Estimated by a model fitted to DFT

I4/mmm Mn2Au(001) on I4/mmm Gd2BiO2(103) was studied in ML-predicted r²SCAN+rVV10, where its ideal work of separation equals 2.1 J m-2.
Within ML-predicted r²SCAN+rVV10, Fm-3m Ir2P (110) deposited on Pm-3m Pd3Sn (110) is found to have an ideal work of separation of 3.7 J m-2.
Within ML-predicted r²SCAN+rVV10, I-42m V3S (110) deposited on I41md NbAs (001) is found to have an ideal work of separation of 3.8 J m-2.
Within ML-predicted r²SCAN+rVV10, P63/mmc Tc (10-11) deposited on P42/mnm CrO2 (100) is found to have an ideal work of separation of 2.8 J m-2.
Fm-3m TbTe(100) on P-31c Ti3O(0001) was studied in ML-predicted r²SCAN+rVV10, where its ideal work of separation equals 2.1 J m-2.
Pm-3m NbIr3 (111) deposited on P4/mmm CoPt (001) was studied in ML-predicted r²SCAN+rVV10, where its ideal work of separation equals 4.9 J m-2.
Within ML-predicted r²SCAN+rVV10, R-3m PtCoO2 (01-12) deposited on Pm-3m PrHg (110) is found to have an ideal work of separation of 2.8 J m-2.
R-3m GeSb2Te4 (0001) deposited on F-43m AlSb (111)B was studied in ML-predicted r²SCAN+rVV10, where its ideal work of separation equals 0.5 J m-2.
Re (0001) bonded to scheelite-structured HfGeO4 (112) was studied in ML-predicted r²SCAN+rVV10 (remark: this method failed a lab check: a work of adhesion's change between two substrates), where its ideal work of separation equals 2.2 J m-2.
Im-3m W (111) deposited on Pm-3n V3Si (111) was studied in ML-predicted r²SCAN+rVV10, where its ideal work of separation equals 5.6 J m-2.
Within ML-predicted r²SCAN+rVV10, Fddd Sc2Se3 (001) deposited on Fd-3m Ge (110) is found to have an ideal work of separation of 1.1 J m-2.
Pm-3m NiAl (110) deposited on Pm-3m LaPd3 (100) was studied in ML-predicted r²SCAN+rVV10, where its ideal work of separation equals 3.4 J m-2.
Cmc21 Zn2PN3 (100) deposited on R3m MoS2 (0001) was studied in ML-predicted r²SCAN+rVV10, where its ideal work of separation equals 0.4 J m-2.
P63/mmc V2AlC(0001) on R-3c AlF3(01-12) was studied in ML-predicted r²SCAN+rVV10 (remark: this method failed a lab check: work of separation), where its ideal work of separation equals 0.9 J m-2.
Within ML-predicted r²SCAN+rVV10, Pm-3m TiRe(100) on P4/nmm PbClF(001) (remark: this method failed a lab check: work of separation) is found to have an ideal work of separation of 1.2 J m-2.
Within ML-predicted r²SCAN+rVV10, P63/mmc Ru (0001) deposited on I4/mcm Ta2B (211) is found to have an ideal work of separation of 5.7 J m-2.